ML-DFT (r2SCAN) predicts that KAlC8O8 [P4/mcc, #124] has an elastic constant (C11) of 50 GPa.
ML-r2SCAN+rVV10 predicts that Na3Zn4Te2Pb3Cl3O11 [P1] has an elastic constant (C11) of 79 GPa.